Machine-learning estimates, not calculations

ML-estimated r2SCAN predicts that the -2 state of N_Si bound to a nearest-neighbour Si vacancy in SiC (F-43m) (3C) has a migration energy of 5.36 eV.
ML-estimated r2SCAN gives diffusing P interstitials [+3] in θ-Al2O3 a migration barrier of 1.88 eV.
ML-estimated r2SCAN predicts that the O_Ni–V_Ni complex in NiSi (Pnma) (orthorhombic) has an activation energy for migration of 2.11 eV.
ML-estimated r2SCAN predicts that Ge(i)^-2 in α-quartz SiO2 has a diffusion barrier of 1.06 eV.
ML-predicted r2SCAN gives the interstitial Se atom carrying total charge 0 in β-Si3N4 a long-range migration barrier of 0.34 eV.
surrogate HSE06 gives the +2 state of Mn on interstitial sites in TiO2 (rutile) a kinetic barrier to long-range diffusion of 0.87 eV.
ML-predicted r2SCAN gives cobalt migration by the interstitial mechanism in ZrO2 (P21/c) (monoclinic, charge +3) a migration barrier of 3.45 eV.
ML-r2SCAN predicts that Au(i) carrying total charge -1 in InP (zinc-blende) has a migration barrier of 0.77 eV.
ML-estimated HSE06 predicts that the +5 state of mobile interstitial P in GaN (wurtzite) has a kinetic barrier to long-range diffusion of 2.52 eV.
ML-predicted r2SCAN predicts that Te(i) in the 0 charge state in AlAs (zinc-blende) has a migration barrier of 1.14 eV.
estimated r2SCAN predicts that interstitial W atoms carrying total charge +3 in β-Ga2O3 has a migration barrier of 1.43 eV.
surrogate r2SCAN gives Co_int [0] in GeO2 (P42/mnm) (rutile) a kinetic barrier to long-range diffusion of 0.28 eV.